# Machine-learning estimates for possibly hypothetical materials (not first-principles results)

According to ML-r²SCAN with HSE06's shift, amorphous Ge4Se79S17 (remark: a learned potential made the glass; this method failed a lab check) has a predicted Tauc gap of 1.59 eV.

According to ML-r2SCAN meta-GGA, SrSiB2O6 [P1] has a static dielectric constant of 8.3.

According to ML-r²SCANh, ThTaN3 [Pnma] has a predicted band gap of 1.48 eV.

At the ML-r2SCAN meta-GGA level, HfNi2Si2 on GaAs(001) shows an interface energy of 1.07 J/m².

At the ML-r2SCAN meta-GGA level, Sc2Ca2RbCsF12 [P43212] shows a mean electron effective mass of 10.6 electron masses.

At the ML-r²SCAN with HSE06 band edges level, substitutional Si on the Ga site (Si_Ga) in luzonite-type Ga3InN4 (remark: further charges may be stable) shows a transition level above valence band (+1/0) of 2.10 eV.

According to ML-r²SCAN+rVV10, a-Nb-Te-Ge (38 at.% Te and 23 at.% Ge, balance Nb) (remark: a learned potential made the glass) has a density of 6.35 g/cm³.

At the ML-r²SCAN+rVV10 with HSE06 band edges level, the interface between Tl (0001) and Sr-terminated SrHfO3 (101) shows an electron barrier of 2.74 eV.

At the ML-HSE06 hybrid DFT level, the (010) surface of V2P4Se13 [P-1] (from the bulk band edges) shows an ionization potential of 6.20 eV.

At the ML-r²SCAN with HSE06 band edges level, V3Pd on an AlAs (001) substrate (remark: this method failed a lab check) shows an electron barrier of 0.90 eV.

At the ML-r2SCAN meta-GGA level, HfSi2 on an AlGaN2 (0001) substrate shows an interface energy of 0.55 J/m².

At the ML-r²SCAN+rVV10 with HSE06 band edges level, Pb on Sn's site in BaHgSnS4 [Fdd2] (in the growth that favours it most) (remark: further charges may be stable) shows a formation energy with Fermi level in mid gap of 0.77 eV.